Surrogate-model predictions

## baddeleyite-type HfO<sub>2</sub>, Br substitutional on O next to a S substitutional on O (BrO–SO)
ML-estimated HSE06 results
binding energy of the complex for neutral defects (> 0 is attractive): 0.59 eV